Machine-learning estimates for known or invented materials:

A (0001)-oriented surface of In6 Ni5 Pd1 (P-3m1) was studied in ML-DFT-r2SCAN, where its adsorption energy of COOH by r2SCAN equals -0.88 eV.
Within ML-DFT-r2SCAN, a (0001)-oriented surface of Ba1 O8 P2 Ti1 (P-3m1) is found to have an adsorption energy of OH by r2SCAN of 2.14 eV.
A (111)-oriented surface of C1 Cr3 Nb3 (Fd-3m) was studied in ML-BEEF-vdW, on RPBE's structures, where its adsorption energy of OH by BEEF-vdW equals -2.22 eV.
Within ML-DFT-r2SCAN, a (001)-oriented surface of Ag1 Ga2 In2 Pb1 Y2 (Pmmn) is found to have an adsorption energy of Cl by r2SCAN of -1.68 eV.
A (131)-oriented surface of Cu2 Ni1 Y1 (Cmcm) was studied in an ML model of the study of adsorption in HSE06+D4 (starting from r2SCAN's structures), where its adsorption energy of NH3 by HSE06+D4 equals -1.07 eV.
A (311)-oriented surface of In1 Sr3 Zn2 (Cmmm) was studied in ML-DFT-r2SCAN, where its adsorption energy of Cl by r2SCAN equals -2.87 eV.
The (100) surface of Zr4BSe3 (Pm-3m) was studied in ML-DFT-r2SCAN, where its adsorption energy of F by r2SCAN equals -2.02 eV.
Within ML-RPBE, a (100)-oriented surface of Pt5 Rh7 (C2/m) is found to have an adsorption energy of OH by RPBE of 0.48 eV.
Within ML-RPBE, a (132)-oriented surface of Cu5 Pd6 Ta1 (Cmmm) is found to have an adsorption energy of CO by RPBE of -1.08 eV.
A (10-11)-oriented surface of Na3 S2 (R32) was studied in ML-DFT-r2SCAN, where its adsorption energy of H by r2SCAN equals 0.51 eV.
A (014)-oriented surface of Al1 B2 Co2 (Pmmm) was studied in ML-RPBE, where its adsorption energy of H by RPBE equals -0.24 eV.
Within ML-RPBE, a (012)-oriented surface of B2 Co2 Sc1 (Fddd) is found to have an adsorption energy of H by RPBE of -0.67 eV.